Machine-learning estimates, not calculations

ML-r²SCAN gives As migration by the vacancy mechanism in CaF2 (Fm-3m) (fluorite-type, on F's site, paired with a vacancy of F, charge +1) a migration barrier of 1.88 eV.

ML-r²SCAN predicts that V_Be-mediated Ga_Be diffusion in wurtzite beryllium oxide (1- charge state) has a migration barrier of 2.02 eV.

estimated HSE06 gives V_Si-mediated Cu_Si diffusion in diamond-cubic silicon (neutral charge state) a migration barrier of 1.12 eV.

ML-estimated r²SCAN gives O hopping between interstitial positions in 4H-silicon carbide (2+ charge state) a migration barrier of 2.9 eV.

ML-HSE06 gives V_In-mediated Mo_In diffusion in zinc-blende indium phosphide (neutral charge state) a migration barrier of 2.08 eV.

ML-predicted HSE06 gives V_Zn-mediated Be_Zn diffusion in zinc-blende ZnS (2- charge state) a migration barrier of 1.61 eV.

ML-estimated HSE06 gives vacancy-assisted diffusion of substitutional manganese on carbon sites in C (#227) (diamond-cubic, neutral charge state) a migration barrier of 7.92 eV.

ML-predicted HSE06 predicts that Te hopping between interstitial positions in monoclinic zirconia (2+ charge state) has a migration barrier of 2.37 eV.

ML-estimated r²SCAN predicts that Fe hopping between interstitial positions in orthorhombic yttrium fluoride (1+ charge state) has a migration barrier of 1.07 eV.

estimated HSE06 gives Ba hopping between interstitial positions in bulk 2H-tungsten disulfide (2+ charge state) a migration barrier of 1.49 eV.

estimated r²SCAN gives V_Se-mediated S_Se diffusion in zinc-blende ZnSe (1+ charge state) a migration barrier of 1.9 eV.

ML-predicted r²SCAN predicts that Si migration by the interstitial mechanism in WSe2 (P63/mmc) (bulk 2H, charge +2) has a migration barrier of 1.33 eV.

ML-estimated HSE06 gives Ru hopping between interstitial positions in rhombohedral lithium tantalate (4+ charge state) a migration barrier of 3.13 eV.

ML-estimated r²SCAN predicts that V_As-mediated P_As diffusion in zinc-blende aluminum arsenide (1- charge state) has a migration barrier of 2.52 eV.

ML-predicted HSE06 gives Sn hopping between interstitial positions in ordered zinc-blende As2GaIn (neutral charge state) a migration barrier of 0.62 eV.

ML-r²SCAN predicts that V_Pt-mediated Re_Pt diffusion in fcc platinum has a migration barrier of 1.6 eV.

ML-predicted r²SCAN gives Ga migration by the interstitial mechanism in Si3N4 (P63/m) (β-phase, charge -1) a migration barrier of 0.21 eV.

ML-estimated HSE06 predicts that C hopping between interstitial positions in α-quartz germanium dioxide (neutral charge state) has a migration barrier of 2.17 eV.

ML-estimated r²SCAN predicts that vanadium hopping between interstitial positions in rhombohedral lanthanum aluminate (5+ charge state) has a migration barrier of 2.56 eV.

ML-predicted r²SCAN gives V_Al-mediated K_Al diffusion in wurtzite aluminum nitride (5- charge state) a migration barrier of 2.77 eV.

ML-r²SCAN predicts that Pd hopping between interstitial positions in hexagonal lanthanum oxide (2+ charge state) has a migration barrier of 1.52 eV.

ML-predicted HSE06 gives V_Ga-mediated Y_Ga diffusion in zinc-blende gallium phosphide (3- charge state) a migration barrier of 2.31 eV.

surrogate r²SCAN predicts that V_Te-mediated Se_Te diffusion in zinc-blende ZnTe (neutral charge state) has a migration barrier of 2.01 eV.

estimated HSE06 gives I hopping between interstitial positions in rhombohedral yttrium oxyfluoride (1+ charge state) a migration barrier of 1.16 eV.